## C2/m Nb6C5(110)/C2/m As2Te3(100) stack
ML-r2SCAN+rVV10 results
remark: this method failed a lab check
work of separation W_sep: 2.35 J/m²

## I4/mmm La2O2Te(102)/Pnma SrCO3(100) stack, lattice match 2
ML-r2SCAN+rVV10 results
remark: this method failed a lab check
work of separation W_sep: 0.72 J/m²